Calculated results with some random noise added

cubic indium oxide, hydrogen–molybdenum defect pair (H_i–Mo_In) | approximate DFT-HSE06 | pair binding energy (> 0 is attractive) for (Mo_In–H_i)[+3] formed from Mo_In[+2] + H_i[+1]: -0.83 eV
monoclinic ZrO2 [P21/c], F on O's site next to Ga on Zr's site | approximate DFT-HSE06 | pair binding energy (> 0 is attractive) for neutral defects: 4.7 eV